At the ML-r2SCAN meta-GGA level, lithium lanthanum tetraphosphate (C2/c, no. 15) shows a highest phonon frequency of 1351 cm-1.
At the ML-r2SCAN meta-GGA level, Sc6Ge2BiS3 (C2/m, no. 12) shows a sunlight absorbed by an opaque piece of 56 %.
According to ML-r2SCAN meta-GGA, Ca2ZnPd3 (P-3m1, no. 164) has a states at Fermi level of 0.39 per eV per atom.
According to ML-r2SCAN meta-GGA, NaAu(IO3)4 (C2) has a mean phonon frequency of 340 cm-1.
At the ML-r2SCAN meta-GGA level, PuPtSn (F-43m) shows a density of 13 g/cm³.
At the ML-r2SCAN meta-GGA level, Ti7V14Fe21Cu (P2/m) shows a log moment slope with log volume of 2.8.
At the ML-r2SCAN meta-GGA level, Ba2RhCo4In3 (P-4m2) shows a spin polarisation at Fermi level of -15 %.
According to ML-r2SCAN meta-GGA, Cu8IrZn2 (C2/m, no. 12) has a lowest plasmon of 13 eV.